WB2 on CdSe(10-10); ML-r2SCAN with HSE06 band edges (remark: this method failed a lab check); electron barrier -0.2 eV
Ca5Au2 deposited on ZnO(10-10); ML-r2SCAN with HSE06 band edges (remark: this method failed a lab check); electron barrier -0.2 eV
Pt2Si deposited on AlAs(110); ML-r2SCAN with HSE06 band edges (remark: this method failed a lab check); electron barrier 1.0 eV
VB deposited on Si(111); ML-r2SCAN with HSE06 band edges (remark: this method failed a lab check); electron barrier 0.5 eV